## rhombohedral Bi2Te3(0001) with a monoclinic Sc2Si2O7(010) overlayer
ML-r²SCAN+rVV10 with HSE06 band edges results
valence band offset ΔE_v (positive if lower in Bi2Te3): -1.91 eV

## Hf22.2Y11.1Al3.7O55.4N7.6 glass
ML-r²SCAN+rVV10 results
remark: a learned potential made the glass
energy of formation from the elements: -3.48 eV per atom

## gallium-germanium-selenium glass (10 at.% Ga, 41 at.% Ge and 49 at.% Se)
ML-r²SCAN+rVV10 results
remark: a learned potential made the glass
modulus of elasticity in tension: 34.9 GPa

## amorphous Si70Ca21P9 oxide
ML-r²SCAN+rVV10 results
remark: a learned potential made the glass
mass density: 2.47 g/cc

## SrSn0.25Ti0.75O3–SrHf0.75Sn0.25O3 heterointerface on BiInO3(001)
an ML model of a dielectric-dependent hybrid + SOC results
remark: this method failed a lab check
valence band offset ΔE_v (positive if lower in SrHf0.75Sn0.25O3): 0.76 eV

## ilmenite-type CaSnO3(01-12) covered by rhombohedral AlF3(11-20)
ML-r²SCAN+rVV10 results
remark: this method failed a lab check
work of separation: 1.37 J m⁻²

## hexagonal AlMoBe4 [P63/mmc]
ML-DFT (r2SCAN) results
bulk modulus B: 157 GPa

## monoclinic CrSc2O5 [C2/c]
ML-hybrid DFT (HSE06) results
E_form: -3.06 eV per atom

## rhombohedral HfZnPdPt [R3m]
ML-DFT (r2SCAN) results
modulus of rigidity (G): 42.6 GPa

## cubic CoSi2(110)/monoclinic MgV2O6(001)
ML-r²SCAN+rVV10 with HSE06 band edges results
remark: this method failed a lab check
n-type SBH: 0.72 eV

## monoclinic Eu3Ni6B6C2N(100) [P21/m]
ML-DFT (r2SCAN) results
WF: 3.12 eV

## crystalline MoTa on amorphous HfO2
ML-DFT (r2SCAN) results
remark: a learned potential made the glass
work of separation W_sep without relaxation: 2.89 J m⁻²